Surrogate-model predictions for possibly hypothetical materials:

formula; symmetry; theory; interband ε2 (1 eV)
Sc2SnAl; #123; ML-r2SCAN; 23.1